# A fitted model's guesses for real and hypothetical materials

Calculations on SrSnO$_{3}$/LaAl$_{x}$Y$_{1-x}$O$_{3}$ (x = 0.5) on a (001) KTaO$_{3}$ substrate with an ML model of a dielectric-dependent hybrid+SOC (remark: this method failed a lab check) yield a hole barrier from SrSnO$_{3}$ into LaAl$_{0.5}$Y$_{0.5}$O$_{3}$ of -0.7 eV.
Calculations on SrHf$_{x}$Ti$_{1-x}$O$_{3}$ (x = 0.5)/Ba$_{x}$Sr$_{1-x}$GeO$_{3}$ (x = 0.5) on a (001) SrHf$_{0.5}$Ti$_{0.5}$O$_{3}$ substrate with an ML model of a dielectric-dependent hybrid+SOC (remark: this method failed a lab check) yield a hole barrier from SrHf$_{0.5}$Ti$_{0.5}$O$_{3}$ into Ba$_{0.5}$Sr$_{0.5}$GeO$_{3}$ of -0.5 eV.
Calculations on β-(Al$_{x}$Ga$_{1-x}$)$_{2}$O$_{3}$ (x = 0.625)/β-(Al$_{x}$In$_{1-x}$)$_{2}$O$_{3}$ (x = 0.75) on a (−201) β-Al$_{0.5}$In$_{0.25}$Ga$_{1.25}$O$_{3}$ substrate with an ML model of a dielectric-dependent hybrid+SOC (remark: this method failed a lab check) yield a hole barrier from β-Al$_{1.25}$Ga$_{0.75}$O$_{3}$ into β-Al$_{1.5}$In$_{0.5}$O$_{3}$ of -0.2 eV.
Calculations on PbZrO$_{3}$/PbZr$_{x}$Ti$_{1-x}$O$_{3}$ (x = 0.25) on a (001) PbSnO$_{3}$ substrate with an ML model of a dielectric-dependent hybrid+SOC (remark: this method failed a lab check) yield a hole barrier from PbZrO$_{3}$ into PbZr$_{0.25}$Ti$_{0.75}$O$_{3}$ of -0.1 eV.
With an ML model of a dielectric-dependent hybrid+SOC, we obtain for K$_{x}$Ag$_{1-x}$NbO$_{3}$ (x = 0.5)/Na$_{x}$Ag$_{1-x}$TaO$_{3}$ (x = 0.5) on a (001) SrTiO$_{3}$ substrate (remark: this method failed a lab check) a hole barrier from K$_{0.5}$Ag$_{0.5}$NbO$_{3}$ into Na$_{0.5}$Ag$_{0.5}$TaO$_{3}$ of 0.0 eV.
With an ML model of a dielectric-dependent hybrid+SOC, we obtain for β-Ga$_{2}$O$_{3}$/β-AlIn$_{x}$Ga$_{1-x}$O$_{3}$ (x = 0.25) on a (010) β-Al$_{0.25}$Ga$_{1.75}$O$_{3}$ substrate (remark: this method failed a lab check) a hole barrier from β-Ga$_{2}$O$_{3}$ into β-AlIn$_{0.25}$Ga$_{0.75}$O$_{3}$ of 0.1 eV.
With an ML model of a dielectric-dependent hybrid+SOC, we obtain for Ba$_{0.5}$Pb$_{0.5}$Hf$_{0.25}$Ti$_{0.75}$O$_{3}$/Ba$_{x}$Ca$_{1-x}$HfO$_{3}$ (x = 0.5) on a (001) K$_{0.5}$Ag$_{0.5}$SbO$_{3}$ substrate (remark: this method failed a lab check) a hole barrier from Ba$_{0.5}$Pb$_{0.5}$Hf$_{0.25}$Ti$_{0.75}$O$_{3}$ into Ba$_{0.5}$Ca$_{0.5}$HfO$_{3}$ of 1.2 eV.
Calculations on CaSnO$_{3}$/BaSnO$_{3}$ on a (001) PrScO$_{3}$ substrate with an ML model of a dielectric-dependent hybrid+SOC (remark: this method failed a lab check) yield a hole barrier from CaSnO$_{3}$ into BaSnO$_{3}$ of -0.1 eV.
Calculations on LaAl$_{x}$Sc$_{1-x}$O$_{3}$ (x = 0.75)/BaSn$_{x}$Ge$_{1-x}$O$_{3}$ (x = 0.5) on a (001) KTa$_{0.5}$Nb$_{0.5}$O$_{3}$ substrate with an ML model of a dielectric-dependent hybrid+SOC (remark: this method failed a lab check) yield a hole barrier from LaAl$_{0.75}$Sc$_{0.25}$O$_{3}$ into BaSn$_{0.5}$Ge$_{0.5}$O$_{3}$ of 0.2 eV.
With an ML model of a dielectric-dependent hybrid+SOC, we obtain for LaLuO$_{3}$/PbSnO$_{3}$ on a (001) KTa$_{0.75}$Nb$_{0.25}$O$_{3}$ substrate (remark: this method failed a lab check) a hole barrier from LaLuO$_{3}$ into PbSnO$_{3}$ of 0.0 eV.
With an ML model of a dielectric-dependent hybrid+SOC, we obtain for PbTiO$_{3}$/Sr$_{x}$Pb$_{1-x}$ZrO$_{3}$ (x = 0.5) on a (001) BaHf$_{0.75}$Sn$_{0.25}$O$_{3}$ substrate (remark: this method failed a lab check) a hole barrier from PbTiO$_{3}$ into Sr$_{0.5}$Pb$_{0.5}$ZrO$_{3}$ of 0.2 eV.
Calculations on β-Sc$_{2}$O$_{3}$/β-AlIn$_{x}$Ga$_{1-x}$O$_{3}$ (x = 0.25) on a (010) β-Ga$_{2}$O$_{3}$ substrate with an ML model of a dielectric-dependent hybrid+SOC (remark: this method failed a lab check) yield a hole barrier from β-Sc$_{2}$O$_{3}$ into β-AlIn$_{0.25}$Ga$_{0.75}$O$_{3}$ of 0.2 eV.
Calculations on AgNbO3/BaSn0.5Ge0.5O3 on SrHf0.5Ti0.5O3(001) with an ML model of a dielectric-dependent hybrid+SOC (remark: this method failed a lab check) yield a hole barrier from AgNbO$_{3}$ into BaSn$_{0.5}$Ge$_{0.5}$O$_{3}$ of 0.8 eV.
Calculations on β-Al$_{x}$In$_{1-x}$GaO$_{3}$ (x = 0.75)/β-(In$_{x}$Ga$_{1-x}$)$_{2}$O$_{3}$ (x = 0.25) on a (010) β-Al$_{0.5}$Ga$_{1.5}$O$_{3}$ substrate with an ML model of a dielectric-dependent hybrid+SOC (remark: this method failed a lab check) yield a hole barrier from β-Al$_{0.75}$In$_{0.25}$GaO$_{3}$ into β-In$_{0.5}$Ga$_{1.5}$O$_{3}$ of 0.0 eV.
Calculations on β-Al$_{x}$In$_{1-x}$GaO$_{3}$ (x = 0.5)/β-(Al$_{x}$Ga$_{1-x}$)$_{2}$O$_{3}$ (x = 0.625) on a (−201) β-Al$_{1.5}$In$_{0.5}$O$_{3}$ substrate with an ML model of a dielectric-dependent hybrid+SOC (remark: this method failed a lab check) yield a hole barrier from β-Al$_{0.5}$In$_{0.5}$GaO$_{3}$ into β-Al$_{1.25}$Ga$_{0.75}$O$_{3}$ of 0.7 eV.
With an ML model of a dielectric-dependent hybrid+SOC, we obtain for K$_{x}$Ag$_{1-x}$TaO$_{3}$ (x = 0.5)/SrZrO$_{3}$ on a (001) SrTiO$_{3}$ substrate (remark: this method failed a lab check) a hole barrier from K$_{0.5}$Ag$_{0.5}$TaO$_{3}$ into SrZrO$_{3}$ of 0.6 eV.
With an ML model of a dielectric-dependent hybrid+SOC, we obtain for Ca$_{0.5}$Pb$_{0.5}$Zr$_{0.5}$Sn$_{0.5}$O$_{3}$/BaZrO$_{3}$ on a (001) Ba$_{0.5}$Sr$_{0.5}$Zr$_{0.25}$Hf$_{0.75}$O$_{3}$ substrate (remark: this method failed a lab check) a hole barrier from Ca$_{0.5}$Pb$_{0.5}$Zr$_{0.5}$Sn$_{0.5}$O$_{3}$ into BaZrO$_{3}$ of 1.1 eV.
With an ML model of a dielectric-dependent hybrid+SOC, we obtain for β-Al$_{1.25}$In$_{0.5}$Ga$_{0.25}$O$_{3}$/β-AlIn$_{x}$Ga$_{1-x}$O$_{3}$ (x = 0.5) on a (−201) β-Al$_{0.75}$Ga$_{1.25}$O$_{3}$ substrate (remark: this method failed a lab check) a hole barrier from β-Al$_{1.25}$In$_{0.5}$Ga$_{0.25}$O$_{3}$ into β-AlIn$_{0.5}$Ga$_{0.5}$O$_{3}$ of -0.1 eV.
With an ML model of a dielectric-dependent hybrid+SOC, we obtain for β-(Al$_{x}$In$_{1-x}$)$_{2}$O$_{3}$ (x = 0.75)/β-(Al$_{x}$Ga$_{1-x}$)$_{2}$O$_{3}$ (x = 0.625) on a (001) β-Ga$_{2}$O$_{3}$ substrate (remark: this method failed a lab check) a hole barrier from β-Al$_{1.5}$In$_{0.5}$O$_{3}$ into β-Al$_{1.25}$Ga$_{0.75}$O$_{3}$ of -0.1 eV.
Calculations on KNb$_{x}$Sb$_{1-x}$O$_{3}$ (x = 0.5)/BiGa$_{x}$In$_{1-x}$O$_{3}$ (x = 0.5) on a (001) LSAT substrate with an ML model of a dielectric-dependent hybrid+SOC (remark: this method failed a lab check) yield a hole barrier from KNb$_{0.5}$Sb$_{0.5}$O$_{3}$ into BiGa$_{0.5}$In$_{0.5}$O$_{3}$ of -1.4 eV.
Calculations on β-(Al$_{x}$Ga$_{1-x}$)$_{2}$O$_{3}$ (x = 0.25)/β-(Al$_{x}$Ga$_{1-x}$)$_{2}$O$_{3}$ (x = 0.625) on a (010) β-AlIn$_{0.5}$Ga$_{0.5}$O$_{3}$ substrate with an ML model of a dielectric-dependent hybrid+SOC (remark: this method failed a lab check) yield a hole barrier from β-Al$_{0.5}$Ga$_{1.5}$O$_{3}$ into β-Al$_{1.25}$Ga$_{0.75}$O$_{3}$ of 0.2 eV.
Calculations on β-AlIn$_{x}$Ga$_{1-x}$O$_{3}$ (x = 0.5)/β-(Al$_{x}$Ga$_{1-x}$)$_{2}$O$_{3}$ (x = 0.75) on a (010) β-In$_{0.25}$Ga$_{1.75}$O$_{3}$ substrate with an ML model of a dielectric-dependent hybrid+SOC (remark: this method failed a lab check) yield a hole barrier from β-AlIn$_{0.5}$Ga$_{0.5}$O$_{3}$ into β-Al$_{1.5}$Ga$_{0.5}$O$_{3}$ of 0.1 eV.
With an ML model of a dielectric-dependent hybrid+SOC, we obtain for NaNbO$_{3}$/SrHf$_{x}$Sn$_{1-x}$O$_{3}$ (x = 0.75) on a (001) LSAT substrate (remark: this method failed a lab check) a hole barrier from NaNbO$_{3}$ into SrHf$_{0.75}$Sn$_{0.25}$O$_{3}$ of 0.3 eV.
With an ML model of a dielectric-dependent hybrid+SOC, we obtain for NaNb$_{x}$Sb$_{1-x}$O$_{3}$ (x = 0.25)/La$_{0.5}$Y$_{0.5}$Al$_{0.25}$Sc$_{0.75}$O$_{3}$ on a (001) AgSbO$_{3}$ substrate (remark: this method failed a lab check) a hole barrier from NaNb$_{0.25}$Sb$_{0.75}$O$_{3}$ into La$_{0.5}$Y$_{0.5}$Al$_{0.25}$Sc$_{0.75}$O$_{3}$ of -0.7 eV.